Calculated results with some random noise added

A substitutional Si impurity at the B site complexed with As on the B site in cubic boron arsenide in F-43m, No. 216 was studied in approximate HSE06 hybrid DFT, where its binding energy (positive if they attract) (As_B(0) + Si_B(+1) → As_B–Si_B(+1)) equals 0.12 eV.

Interstitial C complexed with a substitutional Si dopant in diamond (carbon) was studied in approximate HSE06 hybrid DFT, where its transition level below conduction band (0/-2) equals 1.66 eV.

Within approximate HSE06 hybrid DFT, Mg on B's site next to a vacancy of B in BN in F-43m (remark: Mg_B–v_B(+1) can rearrange into a lower defect; the host may rearrange around Mg_B–v_B(+1); Mg_B–v_B(0) can rearrange into a lower defect; Mg_B–v_B can rearrange into a lower defect) is found to have a transition level above valence band (+1/0) of -0.23 eV.

Within approximate r2SCAN meta-GGA, In diffusing interstitially in wurtzite zinc(II) oxide (charge state +3) (remark: r2SCAN's barrier changed by +0.34 eV from the smaller supercell to the larger, so it may not be converged in the cell's size) is found to have a migration barrier (within the (0 0 1) plane) of 1.9 eV.

Within approximate HSE06 hybrid DFT, a vacancy on the O sublattice complexed with a substitutional C impurity at the O site in alpha-quartz silicon dioxide in P3_221, No. 154 (remark: C_O–v_O(+2) has rearranged away from the named sites; the host may rearrange around C_O–v_O(+2); a lower state of C_O–v_O(+2) may be missing; C_O–v_O(+2) may not be converged) is found to have a binding energy (positive if they attract) (C_O(0) + v_O(+2) → C_O–v_O(+2)) of 0.91 eV.

Within approximate r2SCAN meta-GGA, Sn migration by the vacancy mechanism in GaN in P63mc (wurtzite, on Ga's site, paired with a vacancy of Ga, charge -2) is found to have a migration barrier (within the (0 0 1) plane) of 2.37 eV.

A substitutional Y impurity at the Zr site complexed with a substitutional Nb impurity at the Zr site in m-zirconium dioxide was studied in approximate HSE06 hybrid DFT, where its binding energy (positive if they attract) (Nb_Zr(0) + Y_Zr(-1) → Nb_Zr–Y_Zr(-1)) equals 0.26 eV.

A substitutional N impurity at the O site in IGZO in P2/m, No. 10 (an ordered alloy) was studied in approximate HSE06 hybrid DFT (remark: N_O(+5) may not be converged; N_O(+4) may not be converged), where its transition level above valence band (+5/+4) equals -0.04 eV.